| Formula | Symmetry | Functional | Remark | Result |
|---|---|---|---|---|
| (110) cubic InCu surface | Pm-3m | ML-DFT (r2SCAN) | - | adsorption energy of NH3 by r2SCAN -0.5 eV |
| tetragonal ordered AgIn0.5Ga0.5S2 | I-42m | ML-DFT (r2SCAN) | without LO-TO splitting | highest zone-center phonon frequency 352 cm⁻¹ |